Machine-learning estimates, not calculations

| Crystal | Method | Remark | Work of separation [J/m²] |
|---|---|---|---|
| LiNbO3(11−20)/Ti(0001) interface | surrogate r2SCAN+rVV10 | this method failed a lab check: a work of adhesion's change between two substrates | 3.55 |
| orthorhombic Ni2Ge(100)/CsCl-type PrHg(110) | surrogate r2SCAN+rVV10 | - | 2.57 |
| P213 RhSi(100) on Fd-3m Si(111) | surrogate r2SCAN+rVV10 | this method failed a lab check: work of separation | 2.59 |
| zircon-type HfSiO4(101)/tetragonal Cu2WS4(001) | surrogate r2SCAN+rVV10 | - | 0.38 |
| cubic TaN(100)/β′-NbRu(101) | surrogate r2SCAN+rVV10 | - | 4.1 |
| rock-salt TbTe(100)/rhombohedral RbSmO2(0001) | surrogate r2SCAN+rVV10 | this method failed a lab check: work of separation | 0.22 |
| Cmcm SnSe(010) on P63/mmc SrAgP(10-10) | surrogate r2SCAN+rVV10 | - | 0.64 |
| Fm-3m TbAs(100) on Fdd2 Y3Ge5(001) | surrogate r2SCAN+rVV10 | - | 1.2 |